A fitted model's guesses

At the ML-r2SCAN+rVV10 with HSE06 band edges level, the AuAl2(111)/monolayer PtS2 junction (remark: this method failed a lab check) shows a Schottky barrier Φ_n of 1.02 eV.

At the ML-r2SCAN+rVV10 with HSE06 band edges level, the FeP2(010) (Pnnm)/SiO2(001) (P41212) heterojunction shows a barrier height for holes going from FeP2 to SiO2 of 2.97 eV.

At the ML-r2SCAN+rVV10 level, C14H20PtSi2 (P21) shows a m_e* of 4.8 mₑ.

At the ML model of a learned potential level, a-Si0.61Sr0.28Mg0.11O1.61 shows a volumetric mass density of 3.05 g/cm³.

According to ML-r2SCAN+rVV10, R-3m CdCl2(0001) on Pmmn Cu3Al(001) (remark: this method failed a lab check) has an ideal work of separation of 0.35 J/m^2.

At the ML-r2SCAN+rVV10 level, a-BAlOxNy (B:Al = 93:7, O:N = 55:45) (remark: a learned potential made the glass) shows an energy of formation ΔE_f of -1.77 eV per atom.

At the ML-r²SCAN level, the VGe2/3C-SiC(110) contact shows an interface energy E_int of 2.41 J/m^2.

At the ML-r²SCAN level, the amorphous SiO2/HfO2 interface modified by an oxide layer of 75 at.% Be and 25 at.% Sm on a cation basis (remark: a learned potential made the glass; this method failed a lab check; the HfO2 is largely crystalline) shows a threshold voltage shift ΔV_th of -0.114 V.

At the ML-r2SCAN+rVV10 level, Ca2TeSe (0001) (#187) shows an IP of 5.38 eV.

At the ML-r²SCAN level, MgSc3GaCo4 (P1) shows a formation energy per atom of -0.22 eV per atom.

At the ML-r²SCAN level, Zn3Cu2Ir2 (#72) shows an intraband plasma frequency of 4.34 eV.

According to an ML model of a dielectric-dependent hybrid + SOC, SrHf0.75Ti0.25O3/SrHf0.25Ti0.75O3 on KNbO3(001) (remark: this method failed a lab check) has a barrier height for holes going from SrHf0.75Ti0.25O3 to SrHf0.25Ti0.75O3 of -0.37 eV.

According to ML-HSE06 + SOC, In0.4375Ga0.5625P/Al0.1875Ga0.8125As0.8125P0.1875 on GaAs(001) (remark: this method failed a lab check) has a barrier height for holes going from In0.4375Ga0.5625P to Al0.1875Ga0.8125As0.8125P0.1875 of -0.30 eV.

According to ML-r2SCAN+rVV10, ZnWO4(010) (P2/c) on top of Au(110) (Fm-3m), fit 2 (remark: this method failed a lab check) has an ideal work of separation of 0.77 J/m^2.

According to ML-r²SCAN, V3RbO8 (#14) has an isotropic average of the lattice thermal conductivity tensor at 300 K without isotopic disorder (phonon Boltzmann equation, r2SCAN meta-GGA) of 1.36 W/mK.

According to ML-r²SCAN, Fe3Zn11Mn3Mg3Yb3 (#160) has a bulk modulus B of 74 GPa.